Values estimated by a neural network (not first-principles results)

Q: What does ML-DFT (r2SCAN) give for an Y$_{3}$Ge$_{5}$/AlGaN$_{2}$ (000$\bar{1}$) Schottky junction?
A: The interfacial energy is 0.8 J m-2.

Task: estimate the ML-DFT (r2SCAN) result for a Hf$_{3}$Si$_{2}$/diamond (110) Schottky junction.
Answer: interfacial energy 3.7 J m-2

Q: What does ML-DFT (r2SCAN) give for a ScB$_{2}$/O-terminated diamond (001) Schottky junction?
A: The interfacial energy is -4.9 J m-2.

Q: What does ML-DFT (r2SCAN) give for a RhSi/O-terminated diamond (111) Schottky junction?
A: The interfacial energy is -3.6 J m-2.

Task: estimate the ML-DFT (r2SCAN) result for ZrSi on ZnO(0001).
Answer: interfacial energy -2.3 J m-2

Q: What does ML-DFT (r2SCAN) give for Re on AlGaAs2(001)?
A: The interfacial energy is 1.6 J m-2.

Task: estimate the ML-DFT (r2SCAN) result for a TaS$_{2}$/CdSe (10$\bar{1}$0) Schottky junction.
Answer: interfacial energy 0.4 J m-2

Task: estimate the ML-DFT (r2SCAN) result for a TiSi/ZnS (110) Schottky junction.
Answer: interfacial energy 0.4 J m-2

Task: estimate the ML-DFT (r2SCAN) result for a ZrC/diamond (110) Schottky junction.
Answer: interfacial energy 4.4 J m-2

Task: estimate the ML-DFT (r2SCAN) result for Au3Cu on CdTe(001).
Answer: interfacial energy 0.6 J m-2

Task: estimate the ML-DFT (r2SCAN) result for a PtTe$_{2}$/O-terminated diamond (110) Schottky junction.
Answer: interfacial energy 1.7 J m-2

Q: What does ML-DFT (r2SCAN) give for an YIr$_{2}$/3C-SiC (001) Schottky junction?
A: The interfacial energy is 1.5 J m-2.